I3NbS (#15) was studied in ML-HSE06, where its predicted least direct gap equals 1.75 eV. Within ML-r2SCAN, Al2Cu2IrPtTi2 (#115) is found to have a width of hyperbolic range of 0.000 eV. NbSiSe4 (P63/mmc) was studied in ML-r2SCAN+rVV10, where its cohesive energy equals 4.40 eV/atom. CMg2Rh (#160) was studied in ML-r2SCAN+rVV10, where its interband ε2 (0.75 eV) equals 15.9. Within ML-r2SCAN shifted to the HSE06 gap, dicalcium stannate (Ca2SnO4) (#138) is found to have an onset of direct absorption at 10 per μm of 5.71 eV. Within ML-HSE06+SOC, an InGaAs (In content 25%)/Al0.875Ga0.125As0.1875Sb0.8125 heterostructure, pseudomorphic on InP(001) is found to have a predicted second layer's gap of 1.19 eV. Within ML-r2SCAN+U+rVV10, Rh3SBr7 (P3m1) is found to have an electron mass (in the ab plane) of 1.19 m_e. a film of Mg2GeO4 (110) (Fd-3m) on ScNiBi (110) (F-43m) was studied in ML-r2SCAN+rVV10 with HSE06 band edges, where its conduction offset (film less substrate) equals 0.97 eV. Within ML-r2SCAN+rVV10, BaCu2Ga4In2Se12 (#66) (at 300 K) is found to have a frequency below which heat is carried (90%) of 84 cm-1. Within ML-HSE06, BiNa3Sb2Sn (#8) is found to have a predicted band gap with spin-orbit coupling of 0.04 eV. Within ML-r2SCAN with HSE06 band edges, Ni on Zn's site in Zn3SeS2 (Cc) (in the growth that favours it most) (remark: further charges may be stable) is found to have a formation energy with Fermi level at valence band top (charge -1) of 2.53 eV. Within ML-r2SCAN, C4PtSc3 (#71) is found to have a states at Fermi level of 0.214 per eV per atom. Br3ScTb (#55) was studied in ML-r2SCAN (remark: 4f levels left out), where its predicted least direct gap equals 0.77 eV. Within ML-r2SCAN, MgSiTe2Zr2 (#115) is found to have a reflectance (650 nm) of 39.0 %. Within ML-r2SCAN, IrPd2Sc4Zn (#166) is found to have an elastic constant (C13) of 84 GPa. Cd6InSn5 (#71) was studied in ML-r2SCAN, where its interband ε2 (5 eV) equals 1.77.